Surrogate-model predictions

AlN, As_N with a neighbouring V_N carrying total charge -1, wurtzite / surrogate HSE06 / energy barrier for diffusion (excluding formation): 5.01 eV
diamond cubic Si (space group Fd-3m, #227), Cu in an interstitial position neighboring vanadium in an interstitial position / ML-predicted DFT-HSE06 / binding energy of the complex for neutral defects (positive means attraction): 0.93 eV
InGaZnO4 (space group P2/m), V_In defect and a single Fe atom replacing Zn side by side, an ordered alloy / ML-predicted HSE06 (remark: shallow levels aren't counted) / ε(-1/-2) above the valence band maximum: 1.29 eV
beta-Si3N4, Ge on Si's site next to Sr on Si's site / ML-predicted HSE06 / defect-pair binding energy for Ge_Si(0) + Sr_Si(-2) → Ge_Si–Sr_Si(-2): -0.02 eV
zinc-blende GaAs, W at a Ga site paired with a Co atom at an interstitial site / ML-estimated HSE06 / binding energy (positive if they attract) (Fermi level at the valence band's top): -0.79 eV
zinc-blende CdTe (space group F-43m), Mg on Cd's site next to interstitial Cl / ML-HSE06 / fixed-charge binding energy for Mg_Cd(0) + Cl_i(-1) → Mg_Cd–Cl_i(-1): 0.2 eV
HfO2 (space group Pca21), first-neighbour pair formed by N at a site normally held by O and an interstitial Li atom / estimated HSE06 (remark: shallow levels aren't counted) / CBM-referenced depth of ε(+6/+4): 5.05 eV
bulk 2H-MoS2, single F atom replacing S immediately neighbouring the Hf_Mo substitutional defect / ML-estimated HSE06 (remark: shallow levels aren't counted) / -1/-2 charge-state transition energy above the VBM: 1.39 eV